WS$_{2}$(0001) [P6$_{3}$/mmc] on a ScAl$_{3}$(111) [Pm$\bar{3}$m] substrate; ML-r2SCAN+rVV10 (remark: this method failed a lab check); interfacial work of separation 0.52 J/m^2